Compound & Method & Remark & n-type Schottky barrier height [eV] \\
\hline
ML TiS$_3$ contacted by NbC(100) & ML-r²SCAN+rVV10 with HSE06 band edges & this method failed a lab check & 0.11 \\
ML SnS contacted by Mo(111) & ML-r²SCAN+rVV10 with HSE06 band edges & this method failed a lab check & 0.75 \\
ML ZrS$_2$ contacted by Au(100) & ML-r²SCAN+rVV10 with HSE06 band edges & this method failed a lab check & 0.36 \\
ML BiOBr contacted by NbSe$_2$ & ML-r²SCAN+rVV10 with HSE06 band edges & this method failed a lab check & 0.87 \\
ML WSe$_2$ contacted by In(001) & ML-r²SCAN+rVV10 with HSE06 band edges & this method failed a lab check & 0.67 \\
ML SnO contacted by IrTe$_2$ & ML-r²SCAN+rVV10 with HSE06 band edges & this method failed a lab check & 2.26 \\
ML BiOI contacted by graphite & ML-r²SCAN+rVV10 with HSE06 band edges & this method failed a lab check & -0.15 \\
monolayer MoS2 on TaC(100) & ML-r²SCAN+rVV10 with HSE06 band edges & this method failed a lab check & 0.20 \\